Estimates, from a fitted model

# ML-estimated average volume per atom [Å³]; ML-estimated hardness [HV]; ML-estimated Debye temperature [K]; ML-estimated highest zone-centre phonon frequency [THz]
K2Ti3Bi2O10 = 13.22 480 387 24.8
Cr2Cu3Se6O18 = 13.45 420 306 27.1
Y4GaS8 = 22.5 430 322 11.4
K3GaAs2 = 32.1 150 195 8.20
KBa2Ni2Cl9 = 25.7 120 208 9.49
BiH2O7PSe = 12.37 270 290 60.4
Cr1.16Ga0.84O3 = 9.98 1700 621 21.5
Al2S3H6O12 = 9.89 390 504 77.0